# Learned estimates of DFT results for real and hypothetical materials

Crystal	Space group	Method	Remark	Result
BiOI	P4/nmm	ML-r2SCAN+rVV10	-	isochoric specific heat at 298 K 0.19 J/(g K)
Mg2Ag2Al	C2/c	ML-r2SCAN meta-GGA	-	elastic constant (C44) 34 GPa
CuZn(110) on rock salt-type BaO(001)	-	ML-r2SCAN+rVV10	this method failed a lab check	work of adhesion (at most twice the metal's surface energy) 0.8 J/m²
CsCaAs	P4/nmm	ML-HSE06+D3	-	density 4.1 g/cm³
RaCdSbF	P4/nmm	ML-r2SCAN+rVV10 shifted to the HSE06 gap	-	refractive index at 589 nm (across c) 3.5
TlNiUTe3	Cmcm	ML-r2SCAN+rVV10	-	elastic constant (C66) 14 GPa
Mg3TeO6	R3	ML-r2SCAN meta-GGA	-	net magnetic moment 0.00 μB per atom
Sc2V3C5	P3	ML-r2SCAN meta-GGA	-	lead of parallel spins over the best other order 0 meV per magnetic atom